Estimated by a model fitted to DFT

| Compound | Theory | Remark | Work of interfacial separation [J m⁻²] |
|---|---|---|---|
| hexagonal Mo2GaC(0001)/tetragonal FePt(001) junction | surrogate r²SCAN+rVV10 | - | 5.54 |
| tetragonal Mo2B(001)/L12 NbIr3(100) junction | surrogate r²SCAN+rVV10 | - | 6.58 |
| C15 MgCu2(110)/orthorhombic YGe(010) junction | surrogate r²SCAN+rVV10 | - | 2.45 |
| β-W(100)/tetragonal AgTaF6(001) junction | surrogate r²SCAN+rVV10 | this method failed a lab check: work of separation | 1.66 |
| hexagonal WSe2(0001)/orthorhombic TaVO5(101) junction | surrogate r²SCAN+rVV10 | - | 0.19 |
| fcc Cu(111)/tetragonal MnO2(110) junction | surrogate r²SCAN+rVV10 | this method failed a lab check: work of separation | 1.8 |
| rutile RuO2(110)/pyrite-type PdSb2(100) junction | surrogate r²SCAN+rVV10 | - | 1.59 |
| bcc Cr(111)/cubic Pd3Sn(111) junction | surrogate r²SCAN+rVV10 | - | 3.1 |
| bcc Na(110)/tetragonal Ni3P(100) junction | surrogate r²SCAN+rVV10 | - | 1.6 |
| hcp Os(0001)/monoclinic TaSe3(001) junction | surrogate r²SCAN+rVV10 | - | 1.95 |
| I4/mmm MoSi2(001) on F-43m GaN(110) | surrogate r²SCAN+rVV10 | this method failed a lab check: work of separation | 2.93 |
| orthorhombic NiSi(011)/HfO2(001) [Pbca] junction | surrogate r²SCAN+rVV10 | this method failed a lab check: work of separation | 1.52 |
| cubic HoTl(100)/tetragonal WSi2(110) junction | surrogate r²SCAN+rVV10 | - | 3.24 |
| hexagonal ScTe(10-11)/fcc Rh(111) junction | surrogate r²SCAN+rVV10 | - | 3.6 |
| fcc Au(100)/tetragonal CoGa3(001) junction | surrogate r²SCAN+rVV10 | - | 2.68 |
| α-Ga(001)/orthorhombic Ir2Si(001) junction | surrogate r²SCAN+rVV10 | - | 2.98 |